# Values estimated by a neural network for known or invented materials

1. Ba$_{2}$CuGe$_{2}$H$_{14}$ in C2/c: ML-r2SCAN+U density 3.4 g/cm³
2. NiVO4 in Cmcm: ML-r²SCAN density 4.4 g/cm³
3. Tl$_{3}$Cd$_{2}$GeBr$_{9}$ in P-3m1: ML-r2SCAN+rVV10 density 5.8 g/cm³
4. ZnAlF$_{5}$ in C2/c: ML-r2SCAN+U density 3.9 g/cm³